These calculated values have been blurred a little, so none is exact

| crystal | space group | system | method | remark | result |
|---|---|---|---|---|---|
| Si2N2O | Cmc21 | vacancy of O next to a vacancy of O | approximate HSE | - | transition level above valence band (-1/-2) 6.05 eV |
| 3C-SiC | F-43m, No. 216 | substitutional O impurity at the C site | approximate HSE | - | transition level above valence band (+1/0) 1.83 eV |
| monoclinic HfO2 | P2_1/c, No. 14 | substitutional Si impurity at the Hf site paired with a substitutional Ti impurity at the Hf site | approximate HSE | some electrons of Si_Hf–Ti_Hf(-3) may be the host's own | transition level above valence band (-2/-3) 5.23 eV |
| monoclinic ZrO2 | P2_1/c, No. 14 | substitutional Sc impurity at the Zr site paired with a substitutional Ti impurity at the Zr site | approximate HSE | the host may rearrange around Sc_Zr–Ti_Zr(+1) | transition level above valence band (+1/0) 0.54 eV |
| α-Al2O3 | R-3c, No. 167 | substitutional C impurity at the O site paired with a substitutional Ca impurity at the Al site | approximate HSE | the host may rearrange around C_O–Ca_Al(+2) | transition level above valence band (+2/+1) 2.62 eV |
| alpha-quartz SiO2 | - | substitutional Zr impurity at the Si site paired with a Si monovacancy | approximate HSE | Zr_Si–v_Si can rearrange into a lower defect | transition level above valence band (0/-1) 2.69 eV |
| HfZrO4 | Pc | Sc on Hf's site next to Si on Hf's site, an ordered alloy | approximate HSE | - | transition level above valence band (0/-1) 1.21 eV |
| beta-Si3N4 | - | substitutional C impurity at the Si site paired with a Si monovacancy | approximate HSE | C_Si–v_Si(+1) can rearrange into a lower defect; the host may rearrange around C_Si–v_Si(+1); C_Si–v_Si can rearrange into a lower defect | transition level above valence band (+1/0) 1.13 eV |
| wurtzite GaN | P63mc | In on Ga's site next to interstitial F | approximate HSE | In_Ga–F_i(+1) is lower with its parts further apart; In_Ga–F_i can rearrange into a lower defect; the host may rearrange around In_Ga–F_i(+1) | transition level above valence band (+1/-1) 0.19 eV |
| InGaZnO4 (indium gallium zinc oxide) | P2/m, No. 10 | substitutional Al impurity at the Zn site paired with an In monovacancy, alloy with ordered site occupancy | approximate HSE | Al_Zn–v_In(+1) can rearrange into a lower defect; the host may rearrange around Al_Zn–v_In(+1); Al_Zn–v_In can rearrange into a lower defect | transition level above valence band (+1/-1) 1.13 eV |
| diamond cubic Si | Fd-3m | P on Si's site next to interstitial C | approximate HSE | - | transition level above valence band (0/-1) 1.15 eV |
| AlAs (aluminum arsenide) | - | substitutional Si impurity at the Al site paired with an As monovacancy | approximate HSE | Si_Al–v_As can rearrange into a lower defect | transition level above valence band (+2/0) 0.81 eV |